ML estimates for known or invented materials.

Formula	Space group	Functional	Refractive index at 589 nm
TmGaF6	R-3	ML-r²SCAN shifted to the HSE06 gap + SOC	1.43
AgGe(BF4)F2	P1	ML-r²SCAN shifted to the HSE06 gap	1.55
tetragonal GaMoO6Sc	No. 102	ML-r²SCAN shifted to the HSE06 gap	2.47
triclinic C20H17NO8Se2	No. 1	ML-r²SCAN+rVV10 shifted to the HSE06 gap	1.89
monoclinic C12H7Br2NO6	No. 7	ML-r²SCAN+rVV10 shifted to the HSE06 gap	2.00
C12H8N4S	C2/c	ML-r²SCAN+rVV10 shifted to the HSE06 gap	2.05
MgCrF6	C2/m	ML-r²SCAN+rVV10 shifted to the HSE06 gap	1.62
rhombohedral C6N24NpSr3Zr3	No. 166	ML-r²SCAN shifted to the HSE06 gap	2.05